Output of a DFT surrogate for materials that may not exist (not first-principles results):

[ML-r2SCAN + SOC] Rb5YO4 (P2/m): r2SCAN+SOC band gap = 2.01 eV